Estimates, from a fitted model

For each compound: ML-estimated bandgap [electron-volts]; ML-estimated Debye temperature [kelvins]; ML-estimated bulk modulus [GPa]; ML-estimated fusion temperature [K]
Ga0.18AgTe2In0.82: 1.0, 160, 36.3, 1001
orthorhombic Ca3GaP3 (Pnma): 1.5, 380, 56, 1602
monoclinic Cu0.93Fe0.07O (C2/c): 1.5, 360, 136, 1278
AlAs0.98P0.02: 2.2, 390, 74, 1918
K0.3Rb2.7Ta2AgSe12: 1.5, 140, 17.9, 931
CaFSeSr: 2.7, 300, 55, 1641
Zn0.21Be0.79Se: 3.9, 390, 82, 1865
Si0.026Ge0.937Al0.029Sn0.008: 0.70, 340, 70, 896
MgCdSn1.6Ge0.4As4: 0.80, 250, 59, 983
SnSe0.99I0.01: 0.9, 190, 32.8, 1070
Tl0.84In0.9Sn0.16Se2: 1.7, 150, 25.6, 939
InGeCuS3.395O0.105: 2.0, 270, 48.7, 1104
BBr0.4Cl0.6O: 6.4, 210, 11.3, 427
Cl7Pb2PdSbTe: 1.7, 150, 22.2, 622
STa2O6: 3.4, 340, 94, 1531
Al0.06Ga0.94N: 3.4, 630, 201, 2183